Approximate values: calculated results with some random noise added.

Approximate r²SCAN (Ansatz, unrelaxed, k points: 2) predicts the change in n-type Schottky barrier height for the Ge-site Al impurity in the amorphous overlayer of Ti₀.₃₃(Si,Ge)0.67/Si₀.₅Ge₀.₅ contact sample #3 (site #6, neighbors Ti ×3, Ge ×1, Si ×2) to be 0.18 eV.
Modelling the In-for-Ge substitution at site 4 in plane 3 of the a-Ti₀.₃₃(Si,Ge)0.67-on-Si₀.₅Ge₀.₅ contact (coordination 1 Ti + 1 Ge + 3 Si, sample 4) with approximate HSE06 with spin–orbit coupling, one finds that the change in n-type Schottky barrier height is about 0.50 eV.
The value we adopt for the approximate r²SCAN (VASP, unrelaxed, spin orbit: False) change in n-type Schottky barrier height of wide sample 7 of the contact of amorphous Ti₀.₅₀Si₀.₅₀ on silicon with Si replaced by In at plane 1, site 1 (4 Si neighbours) is 0.02 eV.
Approximate r²SCAN (Ansatz, unrelaxed) | the boron dopant replacing silicon at site 4 of atomic plane 4 (coordinated by 4 Si) at the interface between silicon and amorphous Ti₀.₃₃Si₀.₆₇, sample 4 | change in n-type Schottky barrier height | 1.0 eV
With approximate r²SCAN (Ansatz, on VASP's structure, k points: 4), the change in n-type Schottky barrier height for Al-doped a-Ti₀.₅₀(Si,Ge)0.50/Si₀.₅Ge₀.₅ contact sample 3 (dopant on Si site 2, plane 2, coordination: 2 Ge + 2 Si) is 0.16 eV.
